Surrogate-model predictions

Task: estimate the surrogate HSE06 result for the nearest-neighbour configuration of substitutional B on the Hf site and the Fe-on-Hf substitution in polar orthorhombic HfO2 (remark: shallow levels aren't counted).
Answer: distance of the -2/-3 level below the conduction band 2.6 eV

Task: estimate the surrogate HSE06 result for B in place of one Be atom next to Ga replacing an O atom in wurtzite BeO (remark: shallow levels aren't counted).
Answer: distance of the +2/+1 level below the conduction band 6.55 eV

Task: estimate the ML-HSE06 result for phosphorus replacing an aluminum atom paired with an extra, interstitial nitrogen atom in alpha-Al2O3 (remark: shallow levels aren't counted).
Answer: charge transition level (+1/-1) below the conduction band minimum 2.99 eV

Task: estimate the estimated HSE06 result for the In_Si substitutional defect adjacent to the N-on-Si substitution in orthorhombic Si2N2O (remark: shallow levels aren't counted).
Answer: transition level below conduction band (-1/-2) 2.77 eV

Q: What does surrogate HSE06 give for one Zr atom in place of a host Si atom immediately neighbouring I substituting for O in α-quartz SiO2 (remark: shallow levels aren't counted)?
A: The +3/+2 thermodynamic level below the CBM is 7.26 eV.

Task: estimate the ML-predicted HSE06 result for a single Mn atom replacing Al paired with the Mg-on-Al substitution at nearest-neighbour distance in wurtzite AlN (remark: shallow levels aren't counted).
Answer: transition level below conduction band (-1/-2) 2.58 eV

Q: What does ML-HSE06 give for the B_C-Be_C complex in 4H-SiC [P63mc] (remark: shallow levels aren't counted)?
A: The depth of the -2/-3 level below the CBM is 0.69 eV.

Q: What does ML-predicted HSE06 give for Be on In's site next to Cl on P's site in zinc-blende InP [F-43m] (remark: shallow levels aren't counted)?
A: The depth of the 0/-1 level below the CBM is 0 eV.

Q: What does surrogate HSE06 give for the nearest-neighbour pair of the Hf_Ge substitutional defect and Mg on the Ge sublattice in quartz-type GeO2 (remark: shallow levels aren't counted)?
A: The ε(-1/-2) measured down from the conduction band edge is 2.27 eV.

Task: estimate the surrogate HSE06 result for Te on C's site next to interstitial C in cubic diamond (C) (remark: shallow levels aren't counted).
Answer: 0/-1 level below the conduction band minimum 0.79 eV

Task: estimate the ML-HSE06 result for Cl occupying one S site as a nearest neighbour of the V_W defect in 2H-WS2 (remark: shallow levels aren't counted).
Answer: distance of the 0/-1 level below the conduction band 1.2 eV

Task: estimate the ML-estimated HSE06 result for a nearest-neighbor pair of a V_In vacancy and substitutional Sr on the Zn sublattice in InGaZnO4 [P2/m] (an ordered alloy) (remark: shallow levels aren't counted).
Answer: energy of the +1/0 transition below the conduction band bottom 2.13 eV